* amorphous Fe77Ti23 oxide: ML-r2SCAN meta-GGA (remark: a learned potential made the glass) DC dielectric constant 19.2
* amorphous Si83In17 oxide: ML-r2SCAN meta-GGA (remark: a learned potential made the glass) DC dielectric constant 5.15